Approximate values: calculated results with some random noise added.

Result for S_{O}–Hf_{Si} in alpha-quartz silica, approximate hybrid DFT (HSE06) level, binding energy (positive if they attract) (between neutral defects): 0.50 eV.
Going by approximate hybrid DFT (HSE06), the segregation energy (from the interior of Si) for the GaP/Si(001) heterojunction with Sb replacing an interfacial Si atom (1.69×10¹⁴ per cm²) should be 0.04 eV.
For a GaSb/Cd0.0625Mg0.9375S0.5Te0.5 heterostructure (substrate: GaSb(110)), the hole barrier from the first layer into the second at the approximate HSE06 + spin-orbit coupling level of theory is 1.79 eV.
[approximate DFT (r2SCAN)] The segregation energy at the deepest site for Pd in hcp Co at 800 K is about -0.3 eV.
In this work, the binding energy (positive if they attract) (between neutral defects) for Li_{Zn}–Li_{Zn} in cubic zinc selenide at the approximate hybrid DFT (HSE06) level is about 0.30 eV.
This section concerns a Σ9(114) grain boundary in W with C in hole 1, whose segregation energy per defect in approximate DFT (r2SCAN) is -3.0 eV.
[approximate r2SCAN+rVV10 with HSE06 band edges] The electron barrier from the lower sheet into the upper for an InOBr/HfNCl van der Waals heterostructure is -0.5 eV.
With exchange and correlation described by approximate DFT (r2SCAN), the segregation energy (from the interior of In0.25Ga0.75As) for Al in place of Ga or In at the interface of In0.25Ga0.75As on GaAs(001) (1.56×10¹⁴ per cm²) is about -0.04 eV.
Estimated hole barrier for rock-salt PaN(100)/rhombohedral LaAlO3(01-12) (remark: this method failed a lab check: a barrier's change between two metals on one substrate) (approximate r2SCAN+rVV10 with HSE06 band edges): about 3.47 eV.
In the approximate hybrid DFT (HSE06) description of Mg on Hf's site next to W on Hf's site in monoclinic HfO2 (P21/c), the binding energy (positive if they attract) (between neutral defects) is about 4.4 eV.
With exchange and correlation described by approximate r2SCAN+rVV10 with HSE06 band edges, the hole barrier from the lower sheet into the upper for PbI2 on BiITe (remark: this method failed a lab check: barrier for holes) is about 1.2 eV.
At the approximate DFT (r2SCAN) level, the transition level above valence band (+2/0) for Si_{Sc}–F_{O} in bixbyite scandium oxide is about 4.2 eV.
At the approximate hybrid DFT (HSE06) level, the metastable transition level above valence band (+2/+1) for V_{O}–V_{Ga} in IGZO (P2/m, No. 10, an ordered alloy) (remark: the host may rearrange around v_Ga–v_O(+2); a lower state of v_Ga–v_O(+2) may be missing) is about 1.32 eV.
Note on an In0.1875Al0.4375Ga0.375P/Ga0.875In0.125P heterostructure (substrate: GaP(001)): hole barrier from the first layer into the second with approximate HSE06 + spin-orbit coupling is about -0.4 eV.
Note on hexagonal LiO(10-10) covered by monoclinic Y2SiO5(11-1): valence offset (film less substrate) with approximate r2SCAN+rVV10 with HSE06 band edges is -1.02 eV.
The transition level below conduction band (-1/-4) for V_{Si}–Hf_{Si} in low quartz (silica) (remark: the host may rearrange around Hf_Si–v_Si(-1); Hf_Si–v_Si(-4) can rearrange into a lower defect; Hf_Si–v_Si(-4) has rearranged away from the named sites; Hf_Si–v_Si(-4) may not be converged; Hf_Si–v_Si can rearrange into a lower defect), according to approximate hybrid DFT (HSE06), is 1.7 eV.
